Machine-learning estimates for known or invented materials (not first-principles results):

Within ML-r2SCAN+rVV10, CoFeNbAs (space group P2_1/m) is found to have a predicted electronic band gap of 0.0 eV.